Properties predicted by machine learning (not calculations):

Within ML-r²SCAN, a pair of Sr_Au and Au_Sr antisite defects in Sr3RhAu [P21/c] (charge: 0) is found to have an energy to exchange two nearby atoms of 2.15 eV. Within ML-r2SCAN+D4, BiAsS3 [Pnma] is found to have a bulk modulus of 27.9 GPa. the lead selenide (100)/barium zinc fluoride (010) interface was studied in ML-r2SCAN+rVV10 with HSE06 band edges, where its valence offset (film less substrate) equals 4.83 eV. the Hf5Sn3–silicon(001) interface, with C segregated at the interface was studied in ML-r²SCAN, where its interface energy equals 0.38 J/m². Within ML-r²SCAN, the (0001) surface of SrTi(InO3)2 [R-3] (from the bulk band edges) is found to have an ionization potential of 4.25 eV. ZrNi4Al (331) [F-43m] was studied in ML-r²SCAN, where its surface energy equals 2.17 J/m². IrW8 [I4/mmm] was studied in ML-r2SCAN+rVV10, where its bulk modulus equals 336 GPa. Within ML-r2SCAN+U, Sn2Si(P2O7)2 [C2/c] (remark: without LO-TO splitting) is found to have a highest zone-center phonon frequency of 1299 cm⁻¹. Within ML-r2SCAN+rVV10 with HSE06 band edges, monolayer BiOCl on Au(111) (remark: this method failed a lab check) is found to have an electron barrier of 0.13 eV. Sr4LaTl2Sb3Te5 [P-1] was studied in ML-r2SCAN+rVV10, where its hole mass equals 0.48 m_e. Within ML-r2SCAN+rVV10, CaCuAl4 (010) [Cmcm] is found to have a work function of 4.15 eV. Within ML-r2SCAN+rVV10, C8H8NO9Pr [P-1] is found to have a hole mass of 11.9 m_e. Within ML-r2SCAN+rVV10 with HSE06 band edges, Cu3Au(111) on magnesium fluoride (100) is found to have an electron barrier of 2.90 eV. Within ML-r2SCAN+rVV10, K3PaCe2S6 [P-3m1] is found to have a formation energy of -2.01 eV per atom. Within ML-HSE, BaPt [Fm-3m] is found to have a static dielectric constant of 26.1. platinum(001) on lanthanum gallate (010) was studied in ML-r2SCAN+rVV10 (remark: this method failed a lab check), where its work of separation equals 2.11 J/m².